Neural-network predictions for real and hypothetical materials (not first-principles results)

[ML-r²SCAN with HSE06 band edges] RaMg3SiN4 (I41/a), Li on Mg's site, in the growth that favours it most (remark: further charges may be stable): energy of formation for net charge -1 with the electron chemical potential at the VBM = 2.28 eV
[ML-r²SCAN with HSE06 band edges] AgGeSiN3 (Cm), vacancy on the silicon sublattice, optimal growth conditions for forming the defect (remark: further charges may be stable): energy of formation for net charge -1 with the electron chemical potential at the VBM = 6.81 eV
[ML-r²SCAN with HSE06 band edges] YBiO3 (Pnma), oxygen-site nitrogen, optimal growth conditions for forming the defect (remark: further charges may be stable): energy of formation for net charge -1 with the electron chemical potential at the VBM = 4.77 eV
[ML-r²SCAN+rVV10 with HSE06 band edges] Cd5TeS4 (I-4m2), cadmium-site scandium, optimal growth conditions for forming the defect (remark: further charges may be stable): energy of formation for net charge -1 with the electron chemical potential at the VBM = 3.52 eV
[ML-r²SCAN with HSE06 band edges] Ag2P3 (C2/m), phosphorus-site germanium, optimal growth conditions for forming the defect (remark: further charges may be stable): energy of formation for net charge -1 with the electron chemical potential at the VBM = 1.14 eV
[ML-r²SCAN with HSE06 band edges] RhNbF8 (P2221), vacancy on the rhodium sublattice, optimal growth conditions for forming the defect (remark: further charges may be stable): energy of formation for net charge -1 with the electron chemical potential at the VBM = 5.40 eV
[ML-r²SCAN with HSE06 band edges] Ag2ZnSiS4 (Pmn21), Al on Si's site, in the growth that favours it most (remark: further charges may be stable): energy of formation for net charge -1 with the electron chemical potential at the VBM = 1.15 eV
[ML-r²SCAN+rVV10 with HSE06 band edges] Sr3ScSn2TeAs5 (C2/c), arsenic-site lanthanum, optimal growth conditions for forming the defect (remark: further charges may be stable): energy of formation for net charge -1 with the electron chemical potential at the VBM = 3.50 eV